Surrogate-model predictions

Compound; Functional; Work of separation [J/m2]
rhombohedral Zr₃O(101̄1) with a tetragonal Pd₄Se(100) overlayer; ML-predicted r2SCAN+rVV10; 4.64
Pm-3m BaMoO3(111) on I4/mmm In(101); ML-predicted r2SCAN+rVV10; 1.91